Machine-learning estimates, not calculations

1. rutile-structured SiO2(100) covered by Ru(0001): ML-estimated r2SCAN+rVV10 (remark: this method failed a lab check: a work of adhesion's change between two substrates) interface separation energy 0.48 J/m^2
2. Mo2N(001) (I4_1/amd) on top of LiF(100) (Fm-3m): ML-estimated r2SCAN+rVV10 (remark: this method failed a lab check: work of separation) work of separation per unit area 0.66 J/m^2
3. In(110) (I4/mmm) on top of Ir2Si(001) (Pnma): ML-estimated r2SCAN+rVV10 work of separation per unit area 2.6 J/m^2
4. TaS2(0001) (P6_3/mmc) on top of Ba3P4(010) (Fdd2): ML-estimated r2SCAN+rVV10 (remark: this method failed a lab check: work of separation) work of separation per unit area 1.12 J/m^2
5. YB12(100) (Fm-3m) on top of CaO(100) (Fm-3m): ML-estimated r2SCAN+rVV10 (remark: this method failed a lab check: work of separation) work of separation per unit area 0.95 J/m^2
6. IrSi(010) (Pnma) on top of YMg(111) (Pm-3m): ML-estimated r2SCAN+rVV10 work of separation per unit area 3.31 J/m^2
7. Nb3Au(100) (Pm-3n) on top of MoS2(0001) (P6_3/mmc): ML-estimated r2SCAN+rVV10 (remark: this method failed a lab check: work of separation) work of separation per unit area 1.46 J/m^2
8. BaTe(100) (Fm-3m) on top of HfZrO4(001) (P2_1) [ferroelectric hafnia (100)]: ML-estimated r2SCAN+rVV10 work of separation per unit area 0.89 J/m^2
9. Pnma Cr3C2(001) on Pnma Ru4Si3(001): ML-estimated r2SCAN+rVV10 work of separation per unit area 4.96 J/m^2
10. R-3 ZnGeO3(0001) on F-43m ZnTe(111)B: ML-estimated r2SCAN+rVV10 work of separation per unit area 0.79 J/m^2
11. K(100) (Im-3m) on top of NdMg2(100) (Fd-3m): ML-estimated r2SCAN+rVV10 work of separation per unit area 0.68 J/m^2
12. PdTe(10-10) (P6_3/mmc) on top of LaLuO3(001) (Pnma): ML-estimated r2SCAN+rVV10 (remark: this method failed a lab check: work of separation) work of separation per unit area 0.87 J/m^2
13. ScS(100) (Fm-3m) on top of PdAs2(100) (Pa-3): ML-estimated r2SCAN+rVV10 work of separation per unit area 1.63 J/m^2
14. HgCdO2(010) (C2/m) on top of LiNbO2(0001) (P6_3/mmc): ML-estimated r2SCAN+rVV10 work of separation per unit area 1.21 J/m^2
15. Ru(10-10) (P6_3/mmc) on top of TaNi2(110) (I4/mmm): ML-estimated r2SCAN+rVV10 work of separation per unit area 5.69 J/m^2
16. CaF2(111) covered by Pt(001): ML-estimated r2SCAN+rVV10 (remark: this method failed a lab check: a work of adhesion's change between two substrates) interface separation energy 0.47 J/m^2